Approximate values from a learned model.

With ML-r2SCAN, we obtain for V5B4 in Pnma a specific heat cv at 298 K of 0.53 kJ/(kg K). With ML-r²SCAN+rVV10, we obtain for Mg3AlIn2Fe3Te3Se9 in P21/c a specific heat cv at 298 K of 0.31 kJ/(kg K). Calculations on Sr4SnS6 in P-1 with ML-r2SCAN yield a specific heat cv at 298 K of 0.39 kJ/(kg K). Calculations on YAlNiO5 in P1 with ML-r²SCAN+U yield a specific heat cv at 298 K of 0.55 kJ/(kg K).